Machine-learning estimates, not calculations

Q: What does ML-r2SCAN+rVV10 give for P63/mmc Hf(10-11) on P63/mmc CuScO2(10-10) (remark: this method failed a lab check: work of separation)?
A: The interface separation energy is 3.31 J/m^2.

Q: What does ML-r2SCAN+rVV10 give for Ta2GaC(0001)/TiSi2(010) (Cmcm)?
A: The interface separation energy is 4.59 J/m^2.

Task: estimate the ML-r2SCAN+rVV10 result for ZrB12(100)/TlCl(100) (remark: this method failed a lab check: work of separation).
Answer: interface separation energy 0.56 J/m^2

Task: estimate the ML-r2SCAN+rVV10 result for MgPd(111)/KO(110) (remark: this method failed a lab check: work of separation).
Answer: interface separation energy 0.86 J/m^2